Q: What does ML-r²SCAN give for Mg3InGe3 (C2/m)?
A: The imaginary relative permittivity (2nk) at 633 nm is 28.

Task: estimate the ML-r²SCAN result for Sr2PdPtZn (Imm2).
Answer: imaginary relative permittivity (2nk) at 633 nm 10

Q: What does ML-r²SCAN give for Y3Zr3IrTe2 (P-62m)?
A: The imaginary relative permittivity (2nk) at 633 nm is 17.

Task: estimate the ML-r²SCAN result for Sr3Zr3Cr10Ga2P3Pt6 (P1).
Answer: imaginary relative permittivity (2nk) at 633 nm 20

Task: estimate the ML-r2SCAN+rVV10 result for Mg6AuSb2 (P-62m).
Answer: imaginary relative permittivity (2nk) at 633 nm 25

Task: estimate the ML-r²SCAN result for Sr2ZnRuO6 (I4/m).
Answer: imaginary relative permittivity (2nk) at 633 nm 4

Task: estimate the ML-r²SCAN result for Y5MgS6 (C2/m).
Answer: imaginary relative permittivity (2nk) at 633 nm 4

Task: estimate the ML-r²SCAN result for ScPtIn2 (Cmcm).
Answer: imaginary relative permittivity (2nk) at 633 nm 21

Task: estimate the ML-r²SCAN result for Nb4Re2N (Fd-3m).
Answer: imaginary relative permittivity (2nk) at 633 nm 33

Q: What does ML-r²SCAN give for VTa2Cr (P4/mmm)?
A: The imaginary relative permittivity (2nk) at 633 nm is 20.

Task: estimate the ML-r²SCAN result for SrMg2Ag2B (P4/mmm).
Answer: imaginary relative permittivity (2nk) at 633 nm 14

Q: What does ML-r²SCAN give for Mn2FePtN (P4/mmm)?
A: The imaginary relative permittivity (2nk) at 633 nm is 20.

Task: estimate the ML-r²SCAN result for Ta3NbAs4 (Cmmm).
Answer: imaginary relative permittivity (2nk) at 633 nm 19

Task: estimate the ML-r²SCAN result for YPdIn2 (Cmcm).
Answer: imaginary relative permittivity (2nk) at 633 nm 19

Task: estimate the ML-r²SCAN result for Zn12In2GaAg2Pd4 (P3).
Answer: imaginary relative permittivity (2nk) at 633 nm 24

Task: estimate the ML-r²SCAN result for MgVPdAl (F-43m).
Answer: imaginary relative permittivity (2nk) at 633 nm 17

Task: estimate the ML-r²SCAN result for Mn5Al3In2Sn5 (Pmm2).
Answer: imaginary relative permittivity (2nk) at 633 nm 27

Q: What does ML-r²SCAN give for Ti2Rh5Pt (Cmc21)?
A: The imaginary relative permittivity (2nk) at 633 nm is 43.

Task: estimate the ML-r²SCAN result for Pd8Ge2Si (C2/m).
Answer: imaginary relative permittivity (2nk) at 633 nm 19

Q: What does ML-r²SCAN give for Y3Ni3InGa2 (Amm2)?
A: The imaginary relative permittivity (2nk) at 633 nm is 20.

Task: estimate the ML-r²SCAN result for MnFeZnGa (I-4m2).
Answer: imaginary relative permittivity (2nk) at 633 nm 17

Task: estimate the ML-r²SCAN result for Fe5Zn3 (Cmmm).
Answer: imaginary relative permittivity (2nk) at 633 nm 18

Task: estimate the ML-r²SCAN result for Fe4CoPtGa2 (P-4m2).
Answer: imaginary relative permittivity (2nk) at 633 nm 22

Q: What does ML-r²SCAN give for TiNi5 (P-62m)?
A: The imaginary relative permittivity (2nk) at 633 nm is 29.